Estimated by a model fitted to DFT

When substitutional In on the Al site immediately neighbouring the Cu_i defect in corundum (Al2O3) is calculated with ML-estimated HSE06 (remark: shallow levels aren't counted), the +2/+1 level relative to the VBM is 2.71 eV.
When La at a site normally held by Hf paired with one F atom in place of a host O atom at nearest-neighbour distance in monoclinic HfO2 (P21/c) is calculated with surrogate HSE06 (remark: shallow levels aren't counted), the transition level for +2/+1 relative to the VBM is 0.2 eV.
When an extra, interstitial H atom paired with an extra, interstitial N atom in wurtzite AlN is calculated with ML-HSE06 (remark: shallow levels aren't counted), the energy of the +2/+1 transition above the valence band top is 0.83 eV.